{"formula": "LiF2", "sg": "Pnnm", "xc": "ML-r²SCAN", "formation energy from the elements [eV atom⁻¹]": -2.20}
{"formula": "HfOSe", "sg": "P4/nmm", "xc": "ML-r2SCAN+U", "formation energy from the elements [eV atom⁻¹]": -2.68}
{"formula": "Fe2H3F3", "sg": "R32", "case": "(10-11) surface plane", "xc": "ML-r²SCAN", "surface formation energy [J/m²]": 0.39}
{"formula": "TlGd(CO3)2", "sg": "C2/c", "case": "C–Gd antisite pair, charge: 0", "xc": "ML-r²SCAN", "ΔE for site exchange of a nearby atom pair [eV]": 5.29}
{"formula": "Ho3Ga4Ge4", "sg": "Immm", "xc": "ML-r²SCAN", "bulk resistivity at room temperature [uOhm cm]": 43.1}
{"formula": "LaOs2/InP (100)", "xc": "ML-r2SCAN with HSE06 band edges", "remark": "this method failed a lab check", "electron Schottky barrier [eV]": 0.03}
{"formula": "Cr2Co9Ni2Pt", "sg": "P-6", "case": "(11-2) surface", "xc": "ML-r²SCAN", "work function [eV]": 4.85}
{"formula": "amorphous Si0.81Al0.11Ta0.08O1.985", "xc": "ML-r²SCAN", "remark": "a learned potential made the glass", "ΔEf [eV atom⁻¹]": -2.93}
{"formula": "V5Mo3", "sg": "P4/mmm", "case": "(101) surface", "xc": "ML-RPBE", "ΔE_H (RPBE) [eV]": -0.76}
{"formula": "ClI", "sg": "P42/ncm", "case": "(100) surface plane", "xc": "ML-r²SCAN", "valence band maximum below the vacuum level [eV]": 6.57}
{"formula": "WSi2 (001) (I4/mmm)/PbBr2 (101) (Pnma) Schottky contact", "xc": "ML-r2SCAN+rVV10 with HSE06 band edges", "remark": "this method failed a lab check", "electron Schottky barrier [eV]": 0.96}
{"formula": "bilayer ZrTe2", "xc": "ML-r2SCAN+rVV10", "remark": "this method failed a lab check", "W_sep [J/m²]": 0.323}